Approximate values from a learned model for known or invented materials (not simulated directly)

[ML-r2SCAN shifted to the HSE06 gap] Na2PbRh2O6 [C2/m]: birefringence at 589 nm = 0.57